Crystal & Symmetry & System & Functional & Remark & Result \\
\hline
Zn2SnGeAs4 & I-4, no. 82 & Co-for-Sn substitution (Co_Sn) & ML-r2SCAN with HSE06 band edges & further charges may be stable & (0/−1) thermodynamic transition level above the valence band edge 0.25 eV \\
C16H14N4O4 & P-1, no. 2 & - & ML-r2SCAN+rVV10, averaged at 300 K & - & mean hole effective mass mh* 7.7 m_0 \\
KxNa1−xNbO3 (x = 0.5)/Ca0.5Pb0.5Hf0.75Ti0.25O3 heterojunction, strained to LSAT (001) & - & - & an ML model of a dielectric-dependent hybrid with spin–orbit coupling & this method failed a lab check & conduction band lineup (second layer measured from the first layer) 1.47 eV \\
AuGeBi & C2, no. 5 & - & ML-r2SCAN+rVV10 & - & formation energy 0.03 eV/atom \\
Fm-3m Cu(111) on Pnnm RuAs2(001) & - & - & ML-r2SCAN+rVV10 with HSE06 band edges & this method failed a lab check & n-type Schottky barrier height 0.61 eV \\
In0.4375Ga0.5625As0.6875P0.3125/In0.4375Al0.5625As0.375P0.625 heterojunction, strained to In0.375Ga0.625As (001) & - & - & ML-HSE06 with spin–orbit coupling & this method failed a lab check & conduction band lineup (second layer measured from the first layer) 0.48 eV \\
Ag2ZnF4 & Pbam, no. 55 & - & ML-r2SCAN meta-GGA & - & hole eff. mass 4.7 m_0 \\
Fe2Sn2GeS7 & P21, no. 4 & - & ML-r2SCAN meta-GGA & - & formation energy -0.48 eV/atom \\
film of Ni2Ga3 on GaAs (110) & - & - & ML-r2SCAN meta-GGA & - & energy per unit interface area 1.15 J m⁻² \\
Na2ZnSi5 & I-42d, no. 122 & - & ML-r2SCAN+rVV10 & - & predicted band gap Eg 0.43 eV \\
Ba4Co & P2/m & (102) surface & ML-r2SCAN meta-GGA & - & E_vac − EF 2.29 eV \\
Sc2GeS4 & Pnma, no. 62 & (101) slab, from the bulk band edges & ML-r2SCAN meta-GGA & - & ionization energy 5.66 eV \\
film of Ru (0001) on Ca-terminated CaTiO3 (010) & - & - & ML-r2SCAN+rVV10 & this method failed a lab check & ideal work of separation 1.14 J m⁻² \\
CaNb3As3 & I4132 & - & ML-r2SCAN meta-GGA & - & incompressibility 114 GPa \\
VNi3 on AlGaSb2(001) & - & - & ML-r2SCAN meta-GGA & - & energy per unit interface area 0.66 J m⁻² \\
amorphous lanthanum niobium barium oxide (La0.48Nb0.39Ba0.13O1.825) & - & - & ML-r2SCAN meta-GGA & a learned potential made the glass & static k value 20.7 \\
film of Pb on CdZnTe2 (110) & - & - & ML-r2SCAN meta-GGA & - & energy per unit interface area 0.29 J m⁻² \\
PbTiO3/SrGeO3 on Ba0.5Pb0.5TiO3(001) & - & - & an ML model of a dielectric-dependent hybrid with spin–orbit coupling & this method failed a lab check & conduction band lineup (second layer measured from the first layer) -1.37 eV \\
a-Te-Ge-As-Sb (15 at.% Ge, 15 at.% As and 3 at.% Sb, balance Te) & - & - & ML-HSE06 hybrid DFT & a learned potential made the glass & predicted bandgap without tail states 1.30 eV \\
sodium trifluoroberyllate & C2/c, no. 15 & (201) slab, from the bulk band edges & ML-HSE06 hybrid DFT & - & ionization energy 10.61 eV \\
MgMnF5 & C2/c & - & ML-r2SCAN+U & without LO-TO splitting & highest-frequency Γ mode without LO–TO splitting 656 cm^-1 \\
a-AlHfZrON (21.2 at.% Al, 13.5 at.% Hf, 6.1 at.% Zr, 35.5 at.% O and 23.7 at.% N) & - & - & ML-r2SCAN meta-GGA & a learned potential made the glass & static k value 16.8 \\
Ta2Se/ML ZrS3 & - & - & ML-r2SCAN+rVV10 with HSE06 band edges & this method failed a lab check & n-type Schottky barrier height 0.09 eV \\
Ta3W13SnBi & I4mm, no. 107 & - & ML-r2SCAN meta-GGA & - & predicted band gap Eg 0.00 eV \\
C18H12N4O4 & P-1 & - & ML-r2SCAN+rVV10 & - & hole eff. mass 6.1 m_0 \\
Rb2CuTaSe4 & Fddd, no. 70 & - & ML-r2SCAN+rVV10 & - & hole eff. mass 2.08 m_0 \\
PdSn on 4H-SiC(000-1) & - & - & ML-r2SCAN with HSE06 band edges & this method failed a lab check & n-type Schottky barrier height 1.40 eV \\
In0.125Al0.5Ga0.375As0.25Sb0.75/HgxCd1−xTe (x = 0.1875) heterojunction, strained to InP0.4375Sb0.5625 (001) & - & - & ML-HSE06 with spin–orbit coupling & this method failed a lab check & valence band lineup (first layer measured from the second layer) 0.26 eV \\
Bi3AlP4 & I-42m, no. 121 & P-on-Al antisite (P_Al) & ML-r2SCAN with HSE06 band edges & further charges may be stable & (+1/0) thermodynamic transition level above the valence band edge 0.55 eV \\
MgZr2W4O17 & P-1, no. 2 & (110) slab & ML-r2SCAN meta-GGA & - & ionization energy 8.31 eV \\
Zr2Cr4B6Rh3 & Cmmm, no. 65 & - & ML-r2SCAN meta-GGA & - & Drude plasma frequency 2.20 eV \\
Nb2Te3SeI4 & P1, no. 1 & interstitial H (H_i) & an ML model of the study of a defect (r2SCAN+rVV10, against HSE06's band edges) & further charges may be stable & E_f(defect) at EF = (EV + EC)/2 for the most favorable chemical potentials 1.60 eV \\